Surrogate-model predictions

[ML-HSE06] 3C-silicon carbide, V_Si-mediated O_Si diffusion, doubly positive: migration barrier = 6.24 eV